Crystal  Symmetry  System  Theory  Remark  Result
RbHIBr  Pm  -  ML-r²SCAN+rVV10 shifted to the HSE06 gap  -  α_dir(589 nm) 0 per μm
Sr3Mg4Ga2  C2/m  -  ML-r²SCAN  -  real part of the dielectric constant at a wavelength of 633 nm -9
Bi2TeS2  R-3m  Te vacancy, in the growth that favours it most  ML-r²SCAN+rVV10 with HSE06 band edges  further charges may be stable  formation energy in the +2 charge state with the Fermi level at the valence band maximum -0.6 eV
Ca6Ho2HgBi4Sb6  F-43m  -  ML-r²SCAN+rVV10  4f moments left out  magnetic moment 0.00 μ_B/atom